Formula, Symmetry, Theory, Absorptance averaged over the solar spectrum in the opaque limit [%]
Y6Mg5Ge, Cmmm, ML-DFT-r2SCAN, 44.9